Learned estimates of DFT results for known or invented materials (not calculations)

At the ML-r²SCAN level, neutral V_O in hexagonal SrMnO₃ in P6₃/mmc (O-rich regime) shows a ΔE_f of 3.20 eV.
According to ML-HSE06, neutral V_O in monoclinic Ba₃La₂(AsO₄)₄ in P2₁/c (O-rich regime) has a ΔE_f of 2.27 eV.
At the ML-r2SCAN+rVV10 level, neutral V_Se in tetragonal ZnIn₂Se₄ in I4̄ (Se-rich regime) shows a ΔE_f of 2.31 eV.
At the ML-r²SCAN level, neutral V_Ge in tetragonal KNaCa₃Co₈Ge₈ in I4mm (Ge-rich regime) shows a ΔE_f of 2.31 eV.